Estimates, from a fitted model

For each compound: ML-estimated band gap [electronvolts]; ML-estimated melting point [kelvin]; ML-estimated shear modulus [GPa]; ML-estimated thermal conductivity k [W/(cm K)]
Na0.06Tl1.94Hg3Se4, 1.55 783 11.0 0.0033
Al4 C4 Ge1, 2.25 1840 105 0.11
Ag1 Al1 Hg2 Se4, 0.97 1129 16.3 0.0050
Cl8 Cs6 Ni1, 3.69 839 6.9 0.0059
Ni0.85In0.15V2S4, 0.26 1447 43.9 0.026
Ag2W0.97Te0.03O4, 3.14 1010 11.1 0.009
Ga2Ag2SnS6, 2.32 1075 18.5 0.0077
Al0.95Ga0.05As (F-43m), 2.23 1795 42.3 0.30